Surrogate-model predictions for possibly hypothetical materials (not simulated directly).

We ran ML-r²SCAN+rVV10 with HSE06 band edges on a Mg(10-10) contact to 1L-ZrS3 (remark: this method failed a lab check) and found that its n-SBH is 0.05 eV.
When monolayer MoSe2 on Cu(100) is calculated with ML-r²SCAN+rVV10 with HSE06 band edges (remark: this method failed a lab check), the n-SBH is 0.67 eV.
When monolayer ZrS2 on TiS2 is calculated with ML-r²SCAN+rVV10 with HSE06 band edges (remark: this method failed a lab check), the n-SBH is 0.86 eV.
We ran ML-r²SCAN+rVV10 with HSE06 band edges on a ZrN(100) contact to 1L-SnSe (remark: this method failed a lab check) and found that its n-SBH is 0.18 eV.
We ran ML-r²SCAN+rVV10 with HSE06 band edges on monolayer ZrNCl on Ti2CCl2 (remark: this method failed a lab check) and found that its n-SBH is 0.27 eV.
When monolayer HfS2 on HfN(100) is calculated with ML-r²SCAN+rVV10 with HSE06 band edges (remark: this method failed a lab check), the n-SBH is 0.22 eV.
We ran ML-r²SCAN+rVV10 with HSE06 band edges on an Al(100) contact to 1L-TiS3 (remark: this method failed a lab check) and found that its n-SBH is 0.10 eV.
When monolayer TiS3 on TiTe2 is calculated with ML-r²SCAN+rVV10 with HSE06 band edges (remark: this method failed a lab check), the n-SBH is 0.41 eV.
When a NbC(100) contact to 1L-HfS2 is calculated with ML-r²SCAN+rVV10 with HSE06 band edges (remark: this method failed a lab check), the n-SBH is 0.25 eV.
We ran ML-r²SCAN+rVV10 with HSE06 band edges on monolayer WS2 on ZrN(100) (remark: this method failed a lab check) and found that its n-SBH is 0.20 eV.
We ran ML-r²SCAN+rVV10 with HSE06 band edges on an As(01-12) contact to 1L-GaTe (remark: this method failed a lab check) and found that its n-SBH is 0.82 eV.
We ran ML-r²SCAN+rVV10 with HSE06 band edges on monolayer phosphorene on Mo(100) (remark: this method failed a lab check) and found that its n-SBH is 0.83 eV.
We ran ML-r²SCAN+rVV10 with HSE06 band edges on a Rh(110) contact to 1L-α-In2Se3 (tetrahedral In down) (remark: this method failed a lab check) and found that its n-SBH is 0.28 eV.
When monolayer HfS2 on Bi(0001) is calculated with ML-r²SCAN+rVV10 with HSE06 band edges (remark: this method failed a lab check), the n-SBH is 0.23 eV.
We ran ML-r²SCAN+rVV10 with HSE06 band edges on monolayer ZrSe3 on Zr(10-10) (remark: this method failed a lab check) and found that its n-SBH is 0.07 eV.
We ran ML-r²SCAN+rVV10 with HSE06 band edges on a 1T-TaS2 contact to 1L-MoTe2 (remark: this method failed a lab check) and found that its n-SBH is 1.16 eV.
We ran ML-r²SCAN+rVV10 with HSE06 band edges on a Ti(11-20) contact to 1L-phosphorene (remark: this method failed a lab check) and found that its n-SBH is 1.13 eV.
We ran ML-r²SCAN+rVV10 with HSE06 band edges on a Pt(111) contact to 1L-BiOI (remark: this method failed a lab check) and found that its n-SBH is -0.13 eV.
When a NbN(100) contact to 1L-WSe2 is calculated with ML-r²SCAN+rVV10 with HSE06 band edges (remark: this method failed a lab check), the n-SBH is 0.32 eV.
We ran ML-r²SCAN+rVV10 with HSE06 band edges on a Re(0001) contact to 1L-SnS (remark: this method failed a lab check) and found that its n-SBH is 0.91 eV.
We ran ML-r²SCAN+rVV10 with HSE06 band edges on a HfTe2 contact to 1L-SnO (remark: this method failed a lab check) and found that its n-SBH is 2.63 eV.
When a Nb2CS2 contact to 1L-PtSe2 is calculated with ML-r²SCAN+rVV10 with HSE06 band edges (remark: this method failed a lab check), the n-SBH is 1.39 eV.
We ran ML-r²SCAN+rVV10 with HSE06 band edges on a Pd(100) contact to 1L-ZrSe3 (remark: this method failed a lab check) and found that its n-SBH is 0.33 eV.
We ran ML-r²SCAN+rVV10 with HSE06 band edges on a Cu(111) contact to 1L-SnS (remark: this method failed a lab check) and found that its n-SBH is 0.90 eV.